Values estimated by a neural network for real and hypothetical materials (not first-principles results)

| Formula | Symmetry | System | Theory | Ionization energy [eV] |
|---|---|---|---|---|
| Rb2Y2NpS6 | C2/m | (110)-oriented surface, from the bulk band edges | ML-HSE06 hybrid DFT | 5.38 |
| Rb3ZnB5O10 | P2 | (11-1)-oriented surface, from the bulk band edges | ML-r2SCAN meta-GGA | 5.74 |
| KNaScInO4 | R3m | (02-21)-oriented surface, from the bulk band edges | ML-HSE06 hybrid DFT | 5.12 |
| InNbF6 | R-3m | (10-14) surface, from the bulk band edges | ML-r2SCAN meta-GGA | 7.52 |